{"formula": "α-Ga2O3(11-20) covered by NbRh", "xc": "ML-r2SCAN with HSE06 band edges", "remark": "this method failed a lab check", "Schottky barrier height for holes [eV]": 4.16}
{"formula": "GaSb(110) covered by VIr", "xc": "ML-r2SCAN with HSE06 band edges", "remark": "this method failed a lab check", "Schottky barrier height for holes [eV]": 0.23}
{"formula": "InAlAs2(110) covered by VNi3", "xc": "ML-r2SCAN with HSE06 band edges", "remark": "this method failed a lab check", "Schottky barrier height for holes [eV]": 0.90}
{"formula": "YAu on Si(111), with segregated Ca", "xc": "ML-r2SCAN with HSE06 band edges", "remark": "this method failed a lab check", "Schottky barrier height for holes [eV]": 0.76}